ML-r2SCAN+rVV10 shifted to the HSE06 gap gives Sn4H7N7O4 (space group P-42c) a long-wavelength birefringence of 0.032.
ML-DFT-r2SCAN predicts that Hf2Pd3 (space group C2/m) has a heat of formation with spin-orbit effects included of -0.77 eV/atom.
ML-r2SCANh gives Bi3HfGe5ScO18 (space group P1) a magnetic moment of 0.000 μ_B/atom.
ML-DFT-r2SCAN gives Y5InGe5B5Ir8 (space group C2/m) a product of resistivity and mean free path of 31.2 ×10⁻¹⁶ Ω m².